Machine-learning estimates, not calculations

ML-r²SCAN+rVV10 gives a Fddd TiSi₂ (111)/P-6m2 WN (0001) junction a work of separation of 4.44 J/m².